Estimates, from a fitted model

Columns: ML-estimated static dielectric constant; ML-estimated Debye θ [K]; ML-estimated volume per atom [Å³]; ML-estimated melting point [K]; ML-estimated band gap energy [electron-volts]
Ca₄Be₂Co₂Ge₉H₂O₂₈: 10 480 11.61 1461 3.61
Gd6MoO12: 26 390 14.04 2183 3.15
Li₂Hf₃MgO₈: 20 470 11.19 2084 5.57
MgZr₀.₃Hf₀.₇Nb₂O₈: 23 490 11.46 1907 4.24
DyTiNbO₆: 27 480 12.03 2009 3.62
SrBa4Al10O20: 12 450 14.37 2027 6.45
YBrO: 12 260 20.2 1657 5.78
TbTaPdO6: 18 410 12.17 1936 1.86
Sr₂Ti₂ZnO₇: 44 470 12.30 1805 3.64
LiCe2Ir2H3S9: 13 260 18.04 1195 1.46
KSc(WO₄)₂: 10 290 15.44 1501 4.29
Na₃SeO₃N: 6.6 330 14.41 948 4.16
CaFeTe₂O₆: 11 310 14.86 1162 2.82
Sr2CuGe2O7: 9 380 14.81 1708 2.98
P-421m Ca2MgC2O7: 9 490 11.73 1377 6.70
Ba₂InNbPr₀.₀₂₈₈La₀.₀₀₇₂O₆.₀₅₄: 30 450 14.32 2263 3.65